| Compound | Space group | Functional | Estimated VBM–CBM gap [eV] |
|---|---|---|---|
| Ba₃Mg₂IrRu₁₂ | Pnma | ML-DFT (r2SCAN) | 0.00 |